# Approximate values from a learned model for possibly hypothetical materials (not simulated directly)

At the ML-PBEsol level, intermetallic Mn₁₁Ga₄ (P2/m) shows a predicted VBM–CBM gap of 0.0 eV.